Estimates for ideal, clean interfaces

Fd-3m LaPt$_{2}$ (110) on top of Fm-3m Rb$_{2}$O (110) / estimated r2SCAN+rVV10 (remark: this method failed a lab check: work of separation) / interface separation energy 1.49 J m-2
Pm-3m HoMg (110) on top of P6/mmm HfB$_{2}$ (10-11) / estimated r2SCAN+rVV10 / interface separation energy 2.85 J m-2
P6$_{3}$/mmc Ti$_{3}$Al (0001) on top of P6$_{2}$22 NbGe$_{2}$ (0001) / estimated r2SCAN+rVV10 / interface separation energy 4.47 J m-2
Fm-3m Au (100) on top of Pm-3m ZrRh$_{3}$ (110) / estimated r2SCAN+rVV10 / interface separation energy 3.53 J m-2
Fd-3m ZnAl$_{2}$O$_{4}$ (111) on top of Pnma LaGaO$_{3}$ (110) / estimated r2SCAN+rVV10 / interface separation energy 2.96 J m-2
P6$_{3}$/mmc ZrNi$_{3}$ (0001) on top of Pnnm OsP$_{2}$ (010) / estimated r2SCAN+rVV10 (remark: this method failed a lab check: work of separation) / interface separation energy 3.43 J m-2
Pnma TiSi (210) on top of I4/mmm Ba$_{2}$HfS$_{4}$ (001) / estimated r2SCAN+rVV10 (remark: this method failed a lab check: work of separation) / interface separation energy 1.17 J m-2
Pm-3m Ti3AlN(110) on P6/mmm VB2(10-12) / estimated r2SCAN+rVV10 / interface separation energy 5.11 J m-2